Estimates for ideal, clean interfaces

Crystal  Theory  Remark  Ideal work of separation [J/m²]
Fe3Al2Si4(010) deposited on YN(100)  surrogate r2SCAN+rVV10  this method failed a lab check: work of separation  2.7
ZrTe5(010) deposited on PtTe(0001)  surrogate r2SCAN+rVV10  -  0.3